crystal; space group; theory; result
CsNaLa₅VO₁₁; P2₁/c, no. 14; ML-HSE06; electronic permittivity 3.8
BeAlSiAs3; C2221; ML-HSEsol; electronic permittivity 9
Mg2PtO4; Imma; ML-r2SCAN; electronic permittivity by r2SCAN 4.4
Cs₂MgPbO₄; P2/m, no. 10; ML-r2SCAN; electronic permittivity by r2SCAN 4.3
MgNi₂WS₃O₃; R3, no. 146; ML-HSE06; electronic permittivity 6.2
RbVN2O8; Pmmm; ML-r²SCAN+U and HSE06; electronic permittivity 2.7
Ta₇BeBi₇O₇F₄₄; Aem2, no. 39; ML-HSE06; electronic permittivity 2.7
Na6TaVSe4S4; Cmmm; ML-r²SCAN and r²SCAN+rVV10; electronic permittivity 4.6
RhSbS; P2₁3, no. 198; ML-r2SCAN; electronic permittivity 18
Th(CO₃)₂; P4/nmm, no. 129; ML-r2SCAN; electronic permittivity 2.9
Y₂O₂Te; I4/mmm, no. 139; ML-r2SCAN; electronic permittivity by r2SCAN 6.4
RbMg₄Bi₃; P6₃/m, no. 176; ML-r2SCAN; electronic permittivity by r2SCAN 10
BaGdGa₃S₇; Cmm2, no. 35; ML-HSE06; electronic permittivity 5.1
Sc6WO12; R-3; ML-r2SCAN; electronic permittivity by r2SCAN 4.8
As₂RhS₂F₁₀; P1, no. 1; ML-r²SCAN and r²SCAN+rVV10; electronic permittivity 2.8
Nd₂MgTiO₆; R3, no. 146; ML-HSE06; electronic permittivity 4.3
Fe₁₇O₁₈; P1̄, no. 2; ML-r²SCAN+U and HSE06; electronic permittivity 5.4
Sr₂Zn(OH)₆; P2₁/c, no. 14; ML-r2SCAN; electronic permittivity 2.9
C16H13CuIN2P; P-1; ML-r²SCAN+rVV10 and HSE06; electronic permittivity 3.4
GdSnTaO₆; P2₁/c, no. 14; ML-r2SCAN; electronic permittivity by r2SCAN 4.4
Ba3Pu2NbCoO11; P1; ML-r²SCAN+U and HSE06; electronic permittivity 4.8
MgHfF₅·2H₂O; Imma, no. 74; ML-r2SCAN; electronic permittivity 2.1
KB₃O₅; Pna2₁, no. 33; ML-r2SCAN; electronic permittivity by r2SCAN 2.4
Li₂ZrWN₄; Pc, no. 7; ML-r2SCAN; electronic permittivity by r2SCAN 6.3